{"compound": "rhombohedral Al₃RhYb₂(123̄2) slab", "space_group": "R3̄m", "method": "ML-r2SCAN", "surface energy σ [J/m^2]": 1.39}
{"compound": "trigonal InMn₈Nb₃(0001) slab", "space_group": "P3m1", "method": "ML-r2SCAN", "surface energy σ [J/m^2]": 1.88}
{"compound": "monoclinic Ba₂O₆SnTe(111̄) slab", "space_group": "C2/m", "method": "ML-r2SCAN", "surface energy σ [J/m^2]": 0.63}
{"compound": "SrHf2S4", "space_group": "Cmcm", "system": "(112) surface", "method": "ML-r2SCAN", "surface energy σ [J/m^2]": 0.63}
{"compound": "trigonal FeO₉ReSr₃V(112̄4) slab", "space_group": "P3̄m1", "method": "ML-r2SCAN", "surface energy σ [J/m^2]": 1.26}
{"compound": "tetragonal Ge₄Mn₅O₁₈(001) slab", "space_group": "P4̄2₁m", "method": "ML-r2SCAN", "surface energy σ [J/m^2]": 1.35}
{"compound": "cubic Al₄SmSr(100) slab", "space_group": "F4̄3m", "method": "ML-r2SCAN", "surface energy σ [J/m^2]": 1.10}
{"compound": "orthorhombic HfInLu₂O₆(100) slab", "space_group": "Pnnm", "method": "ML-r2SCAN", "surface energy σ [J/m^2]": 0.85}
{"compound": "tetragonal ordered CaTe₀.₅Se₀.₅(100) slab", "space_group": "P4̄m2", "method": "ML-r2SCAN", "surface energy σ [J/m^2]": 0.40}
{"compound": "tetragonal Cu₁₀La₉MgNi₂(001) slab", "space_group": "P4̄m2", "method": "ML-r2SCAN", "surface energy σ [J/m^2]": 0.79}
{"compound": "rhombohedral HgNb₁₅O₄₈Pb₁₆(101̄4) slab", "space_group": "R3", "method": "ML-r2SCAN", "surface energy σ [J/m^2]": 0.74}
{"compound": "cubic MoSnV₂(311) slab", "space_group": "F4̄3m", "method": "ML-r2SCAN", "surface energy σ [J/m^2]": 1.97}